Estimates, from a fitted model

# ML-estimated thermal conductivity k [W/m·K]; ML-estimated highest zone-centre phonon frequency [cm-1]; ML-estimated Debye θ [kelvin]
Ca2 Cl1 Fe3 O6 is 5.0 731 420
Ni2 S1 is 10 362 370
Bi1 Cu1 Se1 is 0.9 204 150
Cs1 Li1 Te1 is 0.9 298 160
Ti$_{0.987}$Cu$_{0.02}$O$_{2}$ is 7.1 817 730
Ag3 F7 Si1 [Cm, No. 8] is 0.68 737 210
Ba$_{0.48}$Mn$_{0.52}$O is 2.4 585 310
Al4 Se7 Sn1 is 1.1 411 230
As4 Ti3 is 4.7 322 380
Al$_{0.4}$In$_{0.6}$As is 5.9 363 280
TaTl$_{3}$Se$_{0.2}$O$_{3.8}$ is 0.79 748 150
Hf$_{0.5}$Nb$_{0.5}$C$_{0.964}$ is 34 648 640
Br10 Y7 is 1.2 237 200
C4 Si3 is 280 969 1200
Zn$_{0.88}$Mg$_{0.12}$Te is 4.5 264 220
H3 K1 Ni1 is 24 1316 400